PtGe(001) [Pnma]/AlSb(110) [F-43m] stack | ML-r2SCAN+rVV10 (remark: this method failed a lab check) | work of separation 1.27 J m-2